Surrogate-model predictions

formula, theory, remark, work of separation [J/m²]
PdCoO2(01-12)/SiB3(010), estimated r²SCAN+rVV10, this method failed a lab check: work of separation, 2.34
BaAgP(0001)/MgB4(100), estimated r²SCAN+rVV10, -, 1.31
HoHg(110)/Cu2CdGeTe4(001), estimated r²SCAN+rVV10, this method failed a lab check: work of separation, 1.71
Hf(10-11)/hexagonal BN(0001), estimated r²SCAN+rVV10, this method failed a lab check: work of separation, 0.41